## Fe₅Cu₂₄ in I4̄3m
ML-r²SCAN, quasi-harmonic to first order results
average linear CTE at 300 K (r2SCAN): 14.9 ppm/K

## C₁₇H₁₆N₂ in Amm2
ML-r2SCAN results
mean linear CTE at 300 K: 23.2 ppm/K

## Ni₃Cu₃Sn₂ in P6̄m2
ML-r²SCAN, quasi-harmonic to first order results
average linear CTE at 300 K (r2SCAN): 16.3 ppm/K

## Ca₂Cr₂O₇ in Fd3̄m
ML-r2SCAN results
mean linear CTE at 300 K: 13.0 ppm/K

## TlBO3 in R-3c
ML-r²SCAN, quasi-harmonic to first order results
average linear CTE at 300 K (r2SCAN): 6.1 ppm/K

## Ir₂MnGa in Fm3̄m
ML-r2SCAN results
mean linear CTE at 300 K: 8.7 ppm/K

## BiAlSb₂ in P4̄m2
ML-r²SCAN+rVV10 results
mean linear CTE at 300 K: 5.2 ppm/K

## Ca6Mg3Co6GeSe12O8 in P-1
ML-r²SCAN, quasi-harmonic to first order results
average linear CTE at 300 K (r2SCAN): 12.7 ppm/K